compound & method & remark & n-SBH [eV] \\
\hline
Si (110) covered by TiNi$_{2}$Ga, with In segregation & ML-r2SCAN with HSE06 band edges & this method failed a lab check & 0.40 \\
V2AlC on Ge(001) & ML-r2SCAN with HSE06 band edges & this method failed a lab check & 0.52 \\
ZnO (000$\bar{1}$) covered by Pt$_{3}$Sn & ML-r2SCAN with HSE06 band edges & this method failed a lab check & 0.23 \\
InGaAs$_{2}$ (001) covered by HfAl$_{3}$ & ML-r2SCAN with HSE06 band edges & this method failed a lab check & -0.19 \\
InAlAs$_{2}$ (110) covered by Pd$_{2}$Ge & ML-r2SCAN with HSE06 band edges & this method failed a lab check & 0.59 \\
β-Ga$_{2}$O$_{3}$ (100) covered by ScIr & ML-r2SCAN with HSE06 band edges & this method failed a lab check & 0.08 \\
MgIr2 on CdTe(001) & ML-r2SCAN with HSE06 band edges & this method failed a lab check & 0.28 \\
Si (110) covered by Ti$_{3}$Ir, with Ge segregation & ML-r2SCAN with HSE06 band edges & this method failed a lab check & 0.33 \\
3C-SiC (100) covered by Hf$_{2}$Au & ML-r2SCAN with HSE06 band edges & this method failed a lab check & 0.25 \\
ZnO (0001) covered by Hf$_{5}$Ge$_{3}$ & ML-r2SCAN with HSE06 band edges & this method failed a lab check & -0.78 \\
LaPt5 on c-BN(001) & ML-r2SCAN with HSE06 band edges & this method failed a lab check & 4.01 \\
Zr2Pd on InGaP2(001) & ML-r2SCAN with HSE06 band edges & this method failed a lab check & 0.68 \\
3C-SiC (100) covered by MoPt$_{2}$Si$_{3}$ & ML-r2SCAN with HSE06 band edges & this method failed a lab check & 0.53 \\
AlGaN$_{2}$ (0001) covered by Hf$_{3}$Rh$_{5}$ & ML-r2SCAN with HSE06 band edges & this method failed a lab check & 1.68 \\
InAs (100) covered by PtTe$_{2}$ & ML-r2SCAN with HSE06 band edges & this method failed a lab check & -0.26 \\
AlGaAs$_{2}$ (110) covered by LaPd$_{5}$ & ML-r2SCAN with HSE06 band edges & this method failed a lab check & 1.01 \\